MgO6Sc2Zr(011) [Ibca, no. 73] by ML-r2SCAN -> energy of filled surface states above the top of the valence band 0.52 eV
CdFS2Sb(101) [C2/m, no. 12] by ML-r2SCAN -> energy of filled surface states above the top of the valence band 0.14 eV
MnO10P2Ti2(10-1) [P2_1/c, no. 14] by ML-r2SCAN+U -> energy of filled surface states above the top of the valence band 0.33 eV
As3Ge2Mg2P(30-1) [C2, no. 5] by ML-r2SCAN+rVV10 -> energy of filled surface states above the top of the valence band 0.25 eV
lanthanum tantalate (LaTaO4) [C2/c, no. 15], (110)-oriented surface by ML-r2SCAN -> energy of filled surface states above the top of the valence band 0.12 eV
LaO4W(0001) [R-3m, no. 166] by ML-r2SCAN+U -> energy of filled surface states above the top of the valence band 0.44 eV
YBi7Au8O24 [P21/c], (10-1) surface by ML-r2SCAN -> energy of filled surface states above the top of the valence band 0.21 eV
Rb3AsO4 [Pnma], (100) surface by ML-r2SCAN -> energy of filled surface states above the top of the valence band 0.47 eV
F8RhZn2(010) [C2/m, no. 12] by ML-r2SCAN -> energy of filled surface states above the top of the valence band 0.17 eV
Ba2Ge12O27Sr(100) [C2, no. 5] by ML-r2SCAN -> energy of filled surface states above the top of the valence band 0.9 eV
F6HfMg(10-11) [R-3, no. 148] by ML-r2SCAN -> energy of filled surface states above the top of the valence band 0.9 eV
MgB2O4 [Fd-3m], (110) surface by ML-r2SCAN -> energy of filled surface states above the top of the valence band 0.6 eV